Surrogate-model predictions

Ru7B3(0001) [P63mc] on top of Bi4Se3(0001) [R-3m]
functional: ML-r2SCAN+rVV10
work of separation: 2.63 J/m²

Nb(100) [Im-3m] on top of LuS(100) [Fm-3m]
functional: ML-r2SCAN+rVV10
work of separation: 2.19 J/m²

Fm-3m LaMg3(110) on P42/mnm TiO2(110)
functional: ML-r2SCAN+rVV10
remark: this method failed a lab check: work of separation
work of separation: 2.09 J/m²

CoPt(100) [P4/mmm] on top of CsCuO(110) [Cmcm]
functional: ML-r2SCAN+rVV10
remark: this method failed a lab check: work of separation
work of separation: 0.62 J/m²

ZrPtGe(001) [Pnma] on top of Nb4AlC3(0001) [P63/mmc]
functional: ML-r2SCAN+rVV10
work of separation: 4.07 J/m²

InNbO4(11-1) [P2/c] on top of BaS3(001) [P-421m]
functional: ML-r2SCAN+rVV10
work of separation: 0.68 J/m²

Pm-3n Cr3Si(111) on Im-3m W(100)
functional: ML-r2SCAN+rVV10
work of separation: 6.12 J/m²

Ti(10-10) [P63/mmc] on top of PbCl2(001) [Pnma]
functional: ML-r2SCAN+rVV10
remark: this method failed a lab check: work of separation
work of separation: 1.84 J/m²